Surrogate-model predictions

{"formula": "gallium arsenide", "case": "Ge_{Ga}–Sb_{Ga} complex", "xc": "ML-predicted HSE06 hybrid DFT", "binding energy (positive if they attract) (between neutral defects) [eV]": -0.31}
{"formula": "ordered Hf0.5Zr0.5O2", "sg": "Pc, no. 7", "case": "Ag_{Hf}–Cr_{i} complex, ordered arrangement of the alloy atoms", "xc": "surrogate HSE06 hybrid DFT", "remark": "shallow levels aren't counted", "transition level above valence band (0/-1) [eV]": 2.86}
{"formula": "indium phosphide", "case": "Mo_{In}–Ta_{In} complex", "xc": "estimated HSE06 hybrid DFT", "binding energy (positive if they attract) (Mo_In(+1) + Ta_In(+2) → Mo_In–Ta_In(+3)) [eV]": -0.38}
{"formula": "gallium nitride", "case": "Se_{N}–Ga_{i} complex", "xc": "estimated HSE06 hybrid DFT", "binding energy (positive if they attract) (Fermi level at mid-gap) [eV]": -1.11}
{"formula": "α-aluminum oxide", "sg": "R-3c, no. 167", "case": "Cr_{i}–N_{i} complex", "xc": "surrogate HSE06 hybrid DFT", "binding energy (positive if they attract) (Cr_i(-1) + N_i(-1) → Cr_i–N_i(-2)) [eV]": 0.39}
{"formula": "zinc-blende SiGe", "sg": "F-43m", "case": "O on Ge's site next to S on Ge's site, an ordered alloy", "xc": "estimated HSE06 hybrid DFT", "binding energy (positive if they attract) (between neutral defects) [eV]": 1.5}
{"formula": "zinc selenide", "case": "Sb_{Zn}–Sb_{Zn} complex", "xc": "surrogate HSE06 hybrid DFT", "remark": "shallow levels aren't counted", "transition level above valence band (-1/-2) [eV]": 2.4}
{"formula": "4H-silicon carbide", "case": "interstitial Zr (Zr_{i}) diffusion, q = +1", "xc": "ML-estimated r2SCAN meta-GGA", "migration barrier [eV]": 2.47}